compound, symmetry, method, hole polaron binding [meV]
MgDy4S7, C2/m, ML-r²SCAN+rVV10 and r²SCAN, 74
Ga2BeSiN4, I-4, ML-r2SCAN, 138